Calculated results with some random noise added

C-type Sc2O3, nearest-neighbor v_O–Zr_Sc pair
functional: approximate HSE
binding energy of the complex for (Zr_Sc–v_O)[-1] formed from Zr_Sc[-1] + v_O[0] (energy released on pairing): 0.68 eV

2H-WS2, nearest-neighbor v_S–Mo_W pair
functional: approximate HSE
binding energy of the complex for neutral defects (energy released on pairing): -0.23 eV